These calculated values have been blurred a little, so none is exact

{"compound": "beta-Ga2O3", "system": "Li on the Ga site beside Ca in place of one Ga atom", "method": "approximate HSE06", "-1/-2 thermodynamic level (from VBM) [eV]": 1.71}
{"compound": "zinc-blende InP", "system": "O on P's site next to interstitial H", "method": "approximate HSE06", "remark": "O_P–H_i(0) has rearranged away from the named sites", "thermodynamic charge transition level (+2/0) from the valence band [eV]": 0.59}
{"compound": "monoclinic ZrO2", "space_group": "P21/c", "system": "Ti-on-Zr substitution with the Ge-on-Zr substitution as its nearest neighbour", "method": "approximate HSE06", "-2/-3 level relative to the VBM [eV]": 3.81}
{"compound": "MgO", "space_group": "Fm-3m", "system": "B on Mg's site next to F on O's site", "method": "approximate HSE06", "remark": "B_Mg–F_O can rearrange into a lower defect", "location of ε(+2/+1) above the valence band edge [eV]": 5.63}
{"compound": "α-Al2O3", "system": "C_Al substitution next to Ca on the Al site", "method": "approximate HSE06", "transition level above valence band (-2/-3) [eV]": 6.08}
{"compound": "monoclinic HfO2", "space_group": "P21/c", "system": "substitutional Nb on the Hf site adjacent to the O_i defect", "method": "approximate HSE06", "remark": "the host may rearrange around Nb_Hf–O_i(-3)", "position of the -2/-3 level above the VBM [eV]": 4.96}
{"compound": "wurtzite AlN", "system": "nearest-neighbour pair of N at an interstitial site and Y occupying one Al site", "method": "approximate HSE06", "ε(-1/-3) referenced to the valence band edge [eV]": 5.11}
{"compound": "wurtzite GaN", "system": "interstitial F atom with substitutional Cd on the Ga site as its nearest neighbour", "method": "approximate HSE06", "remark": "Cd_Ga–F_i can rearrange into a lower defect", "transition level above valence band (0/-1) [eV]": 1.4}
{"compound": "alpha-quartz SiO2", "space_group": "P3221", "system": "single S atom replacing O with H at an interstitial site as its nearest neighbour", "method": "approximate HSE06", "remark": "the host may rearrange around S_O–H_i(+2)", "transition level above valence band (+2/+1) [eV]": 0.2}
{"compound": "4H-SiC", "system": "complex of germanium replacing a silicon atom and a vacancy on the carbon site", "method": "approximate HSE06", "energy of the -1/-2 transition above the valence band top [eV]": 2.69}
{"compound": "rhombohedral LaAlO3", "system": "F on O's site next to a vacancy of O", "method": "approximate HSE06", "thermodynamic +2/+1 level above the valence band [eV]": 3.98}
{"compound": "cubic diamond (C)", "system": "N on C's site next to Si on C's site", "method": "approximate HSE06", "0/-1 level relative to the VBM [eV]": 4.25}